Estimates, from a fitted model

Columns: ML-estimated Youngs modulus [GPa]; ML-estimated melting point [K]; ML-estimated total thermal conductivity [W/(m K)]; ML-estimated formation enthalpy [eV/atom]
Mo0.4Nb0.6B2 | 522, 2968, 69, -0.61
Nb0.3Ti0.552Lu0.138Cr2.01 (Fd-3m) | 190, 1860, 27.3, -0.02
Sr2CaN2 | 76, 1474, 2.43, -0.79
Ti0.7Nb0.3O0.0018 | 69, 1692, 11.9, -0.03
Ge0.85Si0.15O2 | 90, 1329, 6.4, -2.13
LiN2Sr2Zr | 90, 1538, 7.7, -0.94
Hf1.41Mn1.59 | 170, 1789, 12.5, -0.23
Ta0.33Fe0.22Al0.4275Ga0.0225 | 260, 1818, 6.4, -0.36
Hf6N | 180, 2164, 10.7, -0.65
Zr0.7Hf0.3B (Fm-3m) | 330, 2569, 38.8, -0.86
AgH | 52, 696, 3.47, 0.19
NbCrS2 | 180, 1778, 4.50, -1.07
Hf3Fe2Si6 | 260, 1882, 6.3, -0.64
Pd0.1Pt1.9Ag5 | 130, 1390, 185, -0.03
Mn2.66Rh5B1.96Si0.04 | 220, 1662, 14.0, -0.43
H8C5Te2 | 14, 402, 3.35, 0.13